Estimated by a model fitted to DFT

α-quartz SiO2, complex of B replacing a Si atom and Be on the Si site | ML-HSE06 | binding energy evaluated at mid-gap: -0.95 eV
diamond-cubic Ge in Fd-3m, interstitial K next to interstitial Li | ML-HSE06 | neutral binding energy: -0.16 eV
wurtzite GaN, H_int^-1 | ML-estimated r2SCAN | rate-limiting migration barrier: 1.7 eV
rhombohedral LaAlO3 in R-3c, In_La-Y_La pair | ML-HSE06 | association energy for In_La(+1) + Y_La(+1) → In_La–Y_La(+2): 0.05 eV
baddeleyite (ZrO2), single In atom replacing Zr adjacent to S occupying one O site | estimated HSE06 (remark: shallow levels aren't counted) | ε(+1/-1) above the valence band maximum: 2.13 eV
cubic Sc2O3 in Ia-3, B_Sc-La_Sc complex | surrogate HSE06 (remark: shallow levels aren't counted) | energy of the +2/+1 transition above the valence band top: 0.47 eV
rutile SnO2, interstitially diffusing In, q = +1 | estimated r2SCAN | diffusion barrier: 0.74 eV
β-Ga2O3 in C2/m, cadmium atom occupying a gallium site beside silver in place of one gallium atom | ML-predicted HSE06 | binding energy (positive if they attract) (Ag_Ga(0) + Cd_Ga(-1) → Ag_Ga–Cd_Ga(-1)): 0.22 eV
HfSiO4 in I41/amd, La_Hf substitutional defect and As on the O sublattice on neighbouring sites | surrogate HSE06 | energy lowering upon pairing, As_O(0) + La_Hf(-1) → As_O–La_Hf(-1): 0.16 eV
CdTe in F-43m, mobile interstitial Co in charge state +1, zinc-blende | surrogate r2SCAN | migration enthalpy: 0.5 eV
ZnS, interstitially diffusing Ni in the +2 charge state, zinc-blende | surrogate HSE06 | hopping barrier for long-range diffusion: 0.65 eV
wurtzite AlN, As_N-Sc_Al complex | estimated HSE06 | binding energy with pair and constituents neutral: -0.05 eV